Values estimated by a neural network (not calculations)

Crystal & Space group & Functional & Bulk modulus [GPa] \\
\hline
monoclinic zirconium trichloride (ZrCl$_3$) & No. 12 & ML-r²SCAN+rVV10 & 16 \\
Ca8PtIn2 & I4/mmm & ML-r²SCAN & 29 \\
Sc3Rh4Ga & P4/mmm & ML-r²SCAN & 164 \\
triclinic Ni(CO$_3$)(O$_2$) & No. 1 & ML-r²SCAN+U+rVV10 & 26 \\